Estimates, from a fitted model

Columns: ML-estimated lattice constant a [Å]; ML-estimated formation energy [eV/atom]; ML-estimated θ_D [K]; ML-estimated highest optical mode frequency [THz]
cubic intermetallic Dy₃Al [Pm-3m, No. 221]: 5.136 -0.28 200 5.5
Cu0.6Cd0.4F2 [Fm-3m]: 5.729 -2.09 350 16
SbAsNi5 [Fd-3m]: 7.19 -0.28 330 8.7
hexagonal intermetallic DyIrIn [P-62c, No. 190]: 7.95 -0.71 220 6.2
cubic intermetallic TlNi [P2₁3, No. 198]: 5.313 0.08 220 6.2
cubic zirconium osmium phosphide ZrOs₄P₁₂ [Im-3, No. 204]: 7.77 -0.61 510 16
cubic intermetallic CeSnPt₂ [Fm-3m, No. 225]: 5.113 -0.97 190 5.3
BAs0.99N0.01 [F-43m]: 4.867 -0.15 660 22